Mn2Ge7N6O8 (20-1) surface [P21/c], from the bulk band edges by ML-r²SCAN+U → E_vac − E_VBM 6.3 eV
NaLiS (112) surface [Pnma], from the bulk band edges by ML-r2SCAN meta-GGA → E_vac − E_VBM 5.0 eV